magnesium tungsten nitride Mg3WN4 [Pmn2_1], W(Mg) center | ML-DFT-HSE06 (remark: further charges may be stable) | charge-state transition level (+1/0) referenced to the VBM 3.28 eV